About these data: all values are estimated by a machine-learned model of the named method and are neither calculated nor measured. Some random noise has been added.

ML-predicted hybrid DFT (HSE06) puts the total cluster binding energy for a vacancy whose nearest neighbours include one C and one Ga in germanium (remark: all defects neutral) at about 1.0 eV.
With ML-predicted hybrid DFT (HSE06), the E_b (neutral defects, > 0 is attractive) for the Ti-O pair (Ti(Ge)–O(i)) in Ge is about 1.7 eV.
Here the trapping energy (energy released when the neutral cluster binds one more neutral interstitial) for one Ru atom in an interstitial position held at the dopant-decorated vacancy Al3V in diamond cubic Si (Fd-3m) is given by ML-predicted hybrid DFT (HSE06) as about 3.12 eV.
Within ML-predicted hybrid DFT (HSE06), the association energy (neutral defects, positive = bound) for B on Ge's site next to Se on Ge's site in diamond-cubic Ge (Fd-3m) comes to 1.10 eV.
